ML estimates for possibly hypothetical materials (not first-principles results):

La2C2Cd in C2/c; ML-r2SCAN; ωp 1.90 eV
Ti2Ge3Si(100) surface in Pmma; ML-r2SCAN; E_vac − EF 4.48 eV
Ti12InGa2Sb in Pmmm; ML-r2SCAN; ωp 2.37 eV
SnF3(110) covered by CaO2(001); ML-r²SCAN+rVV10 with HSE06 band edges; VBO (CaO2 − SnF3) 1.01 eV
CuBiP2Se6 homobilayer (parent space group 148); ML-r²SCAN+rVV10 (remark: this method failed a lab check); interfacial work of separation 0.271 J m-2
MnO3 in R-3c, (11-20) surface; ML-RPBE; DFT (RPBE) adsorption energy for O* 3.20 eV
a-(ZrO2)0.56(TiO2)0.24(PbO)0.2; ML-r2SCAN (remark: a learned potential made the glass); static relative permittivity 24.3
GaSb–AlAs0.9375P0.0625 heterointerface on a (001) AlSb substrate; ML-HSE06+SOC (remark: this method failed a lab check); VBO (GaSb − AlAs0.9375P0.0625) 0.79 eV
AlCoLa2O6 in R-3; ML-HSE06; ε_inf 4.82
BeCN2 in R-3m, N self-interstitial (N_{i}); ML-r²SCAN with HSE06 band edges (remark: further charges may be stable); (0/−) CTL above the VBM 1.68 eV
CaYBiS4 in P2/m, (001) surface; ML-r2SCAN; specific surface energy 0.35 J m-2
Al alloyed with O (T = 700 K); ML-r2SCAN; grain-boundary segregation free energy ΔG_seg -0.31 eV